Estimated by a model fitted to DFT

ML-r2SCAN+rVV10 predicts that tetragonal Sn(110) on top of cubic RhSi(100) has a work of separation of 1.77 J/m².
ML-r2SCAN+rVV10 predicts that cubic NaH(100) on top of tetragonal ScVO₄(101) has a work of separation of 0.92 J/m².
ML-r2SCAN+rVV10 predicts that cubic Rh₂P(110) on top of tetragonal MgGeP₂(100) (remark: this method failed a lab check: work of separation) has a work of separation of 2.07 J/m².
ML-r2SCAN+rVV10 predicts that orthorhombic ScGe(001) on top of tetragonal BaNb₄O₆(100) has a work of separation of 2.1 J/m².
ML-r2SCAN+rVV10 gives Pm-3m NiAl(110) on Cmc21 BaMgF4(010) (remark: this method failed a lab check: work of separation) a work of separation of 0.67 J/m².
ML-r2SCAN+rVV10 predicts that cubic ScSb(100) on top of hexagonal YGa₂(0001) has a work of separation of 1.81 J/m².
ML-r2SCAN+rVV10 gives TiSi₂(001) [Cmcm] on top of tetragonal HfSiS(001) a work of separation of 0.84 J/m².
ML-r2SCAN+rVV10 gives monoclinic Pt₆Si₅(001) on top of monoclinic MoTe₂(001) a work of separation of 1.31 J/m².
ML-r2SCAN+rVV10 gives tetragonal HfO₂(101) on top of cubic PbS(110) a work of separation of 0.63 J/m².
ML-r2SCAN+rVV10 predicts that Pbcn V2C(110) on Pm-3m RuAl(110) has a work of separation of 4.85 J/m².
ML-r2SCAN+rVV10 predicts that the interface between Ce(001) and ZrO₂(210) (polar orthorhombic hafnia type) (remark: this method failed a lab check: a work of adhesion's change between two substrates) has a work of separation of 1.95 J/m².
ML-r2SCAN+rVV10 gives cubic HfMo₂(110) on top of monoclinic SnNb₂O₆(100) (remark: this method failed a lab check: work of separation) a work of separation of 1.97 J/m².
ML-r2SCAN+rVV10 gives cubic Cu(110) on top of orthorhombic Pd₇Se₄(110) a work of separation of 2.65 J/m².
ML-r2SCAN+rVV10 gives hexagonal Ti(101̄0) on top of monoclinic NbSb₂(201̄) a work of separation of 3.31 J/m².
ML-r2SCAN+rVV10 gives monoclinic ZrS₃(001) on top of monoclinic MgWO₄(110) a work of separation of 0.33 J/m².
ML-r2SCAN+rVV10 gives I4/mcm Cr5B3(112) on P63/mmc Pr(0001) a work of separation of 3.49 J/m².